Calculated results with some random noise added

β-gallium sesquioxide, diffusion of interstitial La, charge state +3 | approximate r2SCAN (remark: r2SCAN's barrier changed by +0.32 eV from the smaller supercell to the larger, so it may not be converged in the cell's size; In r2SCAN a form with the displaced host atom further from the guest, or the host further rearranged, lies up to 0.8 eV below the lowest compact form; The r2SCAN search in 90 sites also met a path whose top is at only about 1.1 eV) | [0 1 0] migration barrier 1.67 eV